# Properties predicted by machine learning for real and hypothetical materials (not simulated directly)

When the (100) face of Ba₃SnO₅ (I4/mcm) (from the bulk band edges) is calculated with ML-r2SCAN, the ionization potential is 2.37 eV. When the (01-11) face of La₂Mg₃N₄ (P-3m1) is calculated with ML-r²SCAN+rVV10, the surface energy is 0.97 J/m2. We ran ML-r²SCAN+rVV10 on amorphous Si68Al17Cr15 oxide (remark: a learned potential made the glass) and found that its formation energy is -2.89 eV/atom. We ran ML-r²SCAN and HSE06 on technetium(IV) oxide (TcO₂) (P2₁/c) and found that its static dielectric constant is 17.2. When Mg₄SeSO₂ (I-42d) is calculated with ML-r2SCAN, the static dielectric constant is 7.4. We ran ML-r²SCAN+rVV10 on amorphous Nb₂O₅-SiO₂ (38.7 mol% SiO₂, balance Nb₂O₅) (remark: a learned potential made the glass) and found that its density is 3.67 g/cm³. When a Pt₃Ni gate on amorphous HfO₂ is calculated with ML-r2SCAN (remark: a learned potential made the glass; this method failed a lab check), the effective work function is 4.97 eV. When a film of Ta₅B₆(010) (Cmmm) on SrCaSn(001) (Pnma) is calculated with ML-r²SCAN+rVV10 with HSE06 band edges (remark: this method failed a lab check), the electron barrier is 0.40 eV. When a native Zn interstitial (Znᵢ) in BeZnCo₂Au₂O₈ (P-1) (optimal growth conditions for forming the defect) is calculated with ML-r²SCAN with HSE06 band edges (remark: further charges may be stable), the formation energy with Fermi level in mid gap is 3.02 eV. When a ScIr₂ contact on Si(111), with segregated Sc is calculated with ML-r²SCAN with HSE06 band edges (remark: this method failed a lab check), the electron barrier is 0.50 eV. When Ba₂PbSbO₆ (R-3) is calculated with ML-r²SCAN+rVV10, the estimated band gap is 0.00 eV. When amorphous Si₄₃Se₃₈S₁₂Ge₇ is calculated with ML-HSE06 (remark: a learned potential made the glass), the estimated gap without tail states is 2.39 eV.